These calculated values have been blurred a little, so none is exact

Formula & Space group & Case & Theory & Remark & Result \\
\hline
wurtzite gallium(III) nitride & P6_3mc, #186 & complex of interstitial F and interstitial F & approximate HSE & the host may rearrange around F_i–F_i(0); F_i can rearrange into a lower defect & binding energy (positive if they attract) (between neutral defects) 2.14 eV \\
ordered Hf0.5Zr0.5O2 & Pc, #7 & complex of a N-on-O substitution and an Al-on-Hf substitution, ordered alloy structure & approximate HSE & - & binding energy (positive if they attract) (Al_Hf(-1) + N_O(+4) → Al_Hf–N_O(+3)) 3.12 eV \\
indium gallium zinc oxide & P2/m, #10 & complex of a W-on-In substitution and a Li-on-Zn substitution, ordered alloy structure & approximate HSE & - & binding energy (positive if they attract) (Li_Zn(-1) + W_In(+2) → Li_Zn–W_In(+1)) 0.73 eV \\
zinc-blende indium(III) phosphide & - & complex of a Zn-on-In substitution and a C-on-P substitution & approximate HSE & - & binding energy (positive if they attract) (C_P(-1) + Zn_In(-1) + h⁺ → C_P–Zn_In(-1)) 0.27 eV \\
rhombohedral perovskite lanthanum aluminum oxide & - & complex of a La-site vacancy and a Ca-on-La substitution & approximate HSE & the host may rearrange around Ca_La–v_La(+1); a lower state of Ca_La–v_La(+1) may be missing & binding energy (positive if they attract) (Fermi level at the valence band's top) 1 eV \\
cubic calcium difluoride & - & fluorine–calcium divacancy & approximate HSE & the host may rearrange around v_Ca–v_F(+2); a lower state of v_Ca–v_F(+2) may be missing; the host may rearrange around v_Ca(+1); a lower state of v_Ca(+1) may be missing & binding energy (positive if they attract) (Fermi level at the host's own trapped hole's level) -0.17 eV \\
tetragonal SrTiO3 & I4/mcm & Al on Ti's site next to Mg on Ti's site & approximate HSE & sensitive to the host's soft mode; the perfect host can distort, which the reference lacks & binding energy (positive if they attract) (Fermi level at mid-gap) 0.06 eV \\
argutite (germanium oxide) & - & complex of a Sb-on-Ge substitution and a Ga-on-Ge substitution & approximate HSE & - & binding energy (positive if they attract) (between neutral defects) 3.55 eV \\
monoclinic zirconium oxide & P2_1/c, #14 & complex of a Mg-on-Zr substitution and a C-on-O substitution & approximate HSE & - & binding energy (positive if they attract) (between neutral defects) 4.88 eV \\
zinc-blende Si0.5Ge0.5 & F-43m, #216 & silicon–germanium divacancy, ordered alloy structure & approximate HSE & v_Ge–v_Si can rearrange into a lower defect; v_Ge(0) can rearrange into a lower defect & binding energy (positive if they attract) (v_Ge(0) + v_Si(-1) → v_Ge–v_Si(-1)) 1.84 eV \\
beta-Ga2O3 & C2/m & In on Ga's site next to interstitial H & approximate HSE & - & binding energy (positive if they attract) (In_Ga(0) + H_i(+1) → In_Ga–H_i(+1)) 0.21 eV \\
baddeleyite-type hafnium dioxide & - & complex of a Zr-on-Hf substitution and a S-on-O substitution & approximate HSE & - & binding energy (positive if they attract) (S_O(+2) + Zr_Hf(0) → S_O–Zr_Hf(+2)) 0.15 eV \\
wurtzite ZnO & P63mc & Ga on Zn's site next to a vacancy of Zn & approximate HSE & - & binding energy (positive if they attract) (Ga_Zn(+1) + v_Zn(0) → Ga_Zn–v_Zn(+1)) 0.48 eV \\
4H-carborundum & P6_3mc, #186 & complex of a P-on-C substitution and an O-on-C substitution & approximate HSE & - & binding energy (positive if they attract) (O_C(0) + P_C(+1) → O_C–P_C(+1)) 1.05 eV \\
zinc-blende gallium(III) arsenide & F-43m, #216 & complex of interstitial Li and a Cu-on-Ga substitution & approximate HSE & - & binding energy (positive if they attract) (Fermi level at mid-gap) 0.94 eV \\